Surrogate-model predictions for materials that may not exist (not simulated directly).

ML-r2SCAN+rVV10 run on monolayer MoSi2N4 on a Mo(100) electrode finished: unrelaxed work of separation = 1.06 J/m²
ML-r2SCAN+rVV10 run on Cd6AsPI4Br2 (I-4, #82) finished: mean electron effective mass = 0.198 m_e
ML-r2SCAN and HSE06 run on TlScZr3Ti4O16 (P1, #1) finished: static dielectric constant = 21.2
ML-DFT-HSE06 run on Cs2Ca2CuH2F7 (I4/mmm, #139) finished: predicted band gap = 4.19 eV
ML-r2SCAN+rVV10 run on non-crystalline Al62Te21S17 (remark: a learned potential made the glass) finished: Young's modulus = 57 GPa
ML-DFT-r2SCAN run on ZrVPd (Imma, #74) finished: predicted band gap = 0.00 eV
ML-DFT-r2SCAN run on MgLaCuSe2S (Cmcm) (remark: without LO-TO splitting) finished: highest zone-center phonon frequency = 296 cm-1
ML-DFT-r2SCAN run on La3Mg3Al8 (Immm, #71) finished: plasma frequency = 2.95 eV
an ML model of a dielectric-dependent hybrid + spin-orbit coupling run on LaGa0.75Sc0.25O3/SrSnO3 heterostructure, (001) orientation, at the in-plane lattice constant of AgNbO3 (remark: this method failed a lab check) finished: electron barrier from the first layer into the second = -2.58 eV
ML-DFT-r2SCAN run on Mg3Si4O10F2(111) surface (P-1, #2) finished: ionization energy = 7.21 eV
ML-r2SCAN+rVV10 run on amorphous Mg59La23Al18 oxide (remark: a learned potential made the glass) finished: Young's modulus = 107 GPa
ML-r2SCAN+rVV10 with HSE06 band edges run on SrSi2S5 (R-3c, #167), Sc_S, at the defect's most favorable μ limit (remark: further charges may be stable) finished: formation energy with Fermi level in mid gap = 3.55 eV
ML-DFT-r2SCAN run on SrRhSbO6 (P312, #149) finished: hole mass = 4.2 m_e
ML-r2SCAN+rVV10 with HSE06 band edges run on monolayer Bi2Se3 on a PdTe2 electrode (remark: this method failed a lab check) finished: electron barrier = -0.56 eV
ML-DFT-r2SCAN run on Fe2Ni3Zn (Cmmm, #65) finished: shear modulus = 78 GPa
ML-DFT-r2SCAN run on Ti2MnGe2 (P4/mbm, #127) finished: plasma frequency = 2.83 eV